At the ML-r²SCAN level, B₆TiV₄ [I4/mmm, #139] shows a heat of formation of -0.92 eV/atom.

According to ML-r²SCAN, Co₂FeSb₆ [Pnnm, #58] has an estimated bandgap energy of 0.00 eV.

According to ML-r²SCAN, the (101̄2) facet of GaMo₂O₈Rb [P3̄m1, #164] has a surface energy of 0.33 J/m^2.

According to ML-r²SCAN, CsHoTe₃Zn [Cmcm, #63] has an electronic part of the relative permittivity at the r²SCAN level of 6.03.

According to ML-r²SCAN, the (101̄1) facet of C₂SSc₄Sn [P6̄m2, #187] has a surface energy of 1.45 J/m^2.

According to ML-r2SCAN+rVV10, amorphous La88Zr12 oxide (remark: a learned potential made the glass) has a formation energy E_f of -3.68 eV/atom.

According to ML-r2SCAN+rVV10, the (210) surface of Te3S5 [P-1] has an ionization potential (IP) of 5.51 eV.

At the ML-r2SCAN+rVV10 level, MgSb₂Sn [Pna2₁, #33] shows an estimated bandgap energy of 0.75 eV.

At the ML-r²SCAN level, a solid solution of rhodium in tantalum at a temperature of 800 K shows a Gibbs energy of GB segregation of -0.59 eV.

At the ML-r²SCAN level, Y16Hf15SiO56 [R-3m] shows an estimated bandgap energy of 3.66 eV.

At the ML-GGA-PBEsol level, CsY8Zr12Nb6N27 [Fm-3m] shows a modulus of rigidity of 134 GPa.

At the ML-HSE06+SOC level, the HgₓCd₁₋ₓS (x = 0.125)/ZnₓCd₁₋ₓTe (x = 0.8125) interface, strained to GaSb (001) (remark: this method failed a lab check) shows a valence band lineup (Hg₀.₁₂₅Cd₀.₈₇₅S measured from Zn₀.₈₁₂₅Cd₀.₁₈₇₅Te) of -1.07 eV.

At the ML-DD-RSH-CAM level, the Va(Te) defect in Li₂SiSrTe₄ [I4̄2m, #121] (remark: further charges may be stable) shows a (0/−1) defect level above the top of the valence band of 1.82 eV.

At the ML-r2SCAN+rVV10 level, cubic ScAl₃(110)/mullite-type Bi₂Al₄O₉(010) (remark: this method failed a lab check) shows a work of separation of 1.79 J/m^2.

At the ML-GGA-PBEsol level, the (011) surface of Ga15Ag2Ge3Pd10Ru18 [Cmmm] shows a work function Φ of 4.73 eV.

At the ML-r²SCAN level, glassy Se₀.₈₄Sb₀.₀₉Sc₀.₀₇ (remark: a learned potential made the glass) shows a static relative permittivity ε_r of 12.7.